Predictions of a model fitted to DFT for real and hypothetical materials (not first-principles results)

We ran ML-r2SCAN+rVV10 on amorphous Se-Ga-B (20 at.% Ga and 11 at.% B, balance Se) (remark: a learned potential made the glass) and found that its energy of formation is -0.4 eV per atom.
We ran ML-DFT-r2SCAN on amorphous Sr65Mg28La7 (remark: a learned potential made the glass) and found that its energy of formation is 0.0 eV per atom.
We ran ML-r2SCAN+rVV10 on amorphous Se63Al20In17 oxide (remark: a learned potential made the glass) and found that its energy of formation is -1.6 eV per atom.
When amorphous aluminum hafnium silicon potassium oxide (Al0.54Hf0.28Si0.12K0.06O1.64) is calculated with ML-r2SCAN+rVV10 (remark: a learned potential made the glass), the energy of formation is -3.3 eV per atom.
When amorphous Ga62Si24Co14 oxide is calculated with ML-r2SCAN+rVV10 (remark: a learned potential made the glass), the energy of formation is -2.2 eV per atom.
We ran ML-r2SCAN+rVV10 on amorphous silicon boron zinc aluminum oxide (Si0.39B0.39Zn0.12Al0.1O1.635) (remark: a learned potential made the glass) and found that its energy of formation is -2.7 eV per atom.
We ran ML-r2SCAN+rVV10 on amorphous Mo51Pb49 oxide (remark: a learned potential made the glass) and found that its energy of formation is -2.0 eV per atom.
When amorphous Nb46Ta29Hf17Al8 oxide is calculated with ML-r2SCAN+rVV10 (remark: a learned potential made the glass), the energy of formation is -3.0 eV per atom.
We ran ML-r2SCAN+rVV10 on amorphous aluminum silicon strontium magnesium oxide (Al0.35Si0.27Sr0.2Mg0.18O1.445) (remark: a learned potential made the glass) and found that its energy of formation is -3.2 eV per atom.
When amorphous titanium yttrium oxide (Ti0.55Y0.45O1.775) is calculated with ML-r2SCAN+rVV10 (remark: a learned potential made the glass), the energy of formation is -3.6 eV per atom.
We ran ML-r2SCAN+rVV10 on amorphous Sb42Al10In7Te41 (remark: a learned potential made the glass) and found that its energy of formation is -0.1 eV per atom.
When amorphous Ti-N-Co-H (24 at.% N, 23 at.% Co and 11 at.% H, balance Ti, density 1.769 g/cm³) is calculated with ML-r2SCAN+rVV10 (remark: a learned potential made the glass), the energy of formation is -0.8 eV per atom.
We ran ML-r2SCAN+rVV10 on amorphous Si:H (48 at.% H, density 1.778 g/cm³) (remark: a learned potential made the glass) and found that its energy of formation is 0.2 eV per atom.
When amorphous zirconium hafnium lutetium titanium oxide (Zr0.46Hf0.23Lu0.17Ti0.14O1.915) is calculated with ML-r2SCAN+rVV10 (remark: a learned potential made the glass), the energy of formation is -3.7 eV per atom.
We ran ML-r2SCAN+rVV10 on amorphous SiC0.316 (density 2.539 g/cm³) (remark: a learned potential made the glass) and found that its energy of formation is 0.3 eV per atom.
When amorphous Se-Sb-Ge (36 at.% Sb and 13 at.% Ge, balance Se) is calculated with ML-r2SCAN+rVV10 (remark: a learned potential made the glass), the energy of formation is -0.1 eV per atom.
We ran ML-r2SCAN+rVV10 on amorphous Se-Te-Ge (23 at.% Te and 16 at.% Ge, balance Se) (remark: a learned potential made the glass) and found that its energy of formation is 0.0 eV per atom.
We ran ML-r2SCAN+rVV10 on amorphous SiAlON (31.2 at.% Si, 8.8 at.% Al, 28.8 at.% O and 31.2 at.% N) (remark: a learned potential made the glass) and found that its energy of formation is -1.9 eV per atom.
When amorphous Zn-Ta-Hf (28 at.% Ta and 14 at.% Hf, balance Zn) is calculated with ML-DFT-r2SCAN (remark: a learned potential made the glass), the energy of formation is 0.0 eV per atom.
When amorphous Zr-Te-Ge-O (cation ratio Zr:Te:Ge = 72:24:4) is calculated with ML-r2SCAN+rVV10 (remark: a learned potential made the glass), the energy of formation is -2.9 eV per atom.
When amorphous W-Ni (14 at.% Ni, balance W) is calculated with ML-DFT-r2SCAN (remark: a learned potential made the glass), the energy of formation is 0.4 eV per atom.
When amorphous B-C-O-Ti (28 at.% C, 11 at.% O and 9 at.% Ti, balance B, density 2.235 g/cm³) is calculated with ML-r2SCAN+rVV10 (remark: a learned potential made the glass), the energy of formation is -0.3 eV per atom.
We ran ML-r2SCAN+rVV10 on amorphous silicon aluminum boron oxide (Si0.6Al0.32B0.08O1.8) (remark: a learned potential made the glass) and found that its energy of formation is -3.0 eV per atom.
When amorphous Si77Ba11Al7B5 oxide is calculated with ML-r2SCAN+rVV10 (remark: a learned potential made the glass), the energy of formation is -3.0 eV per atom.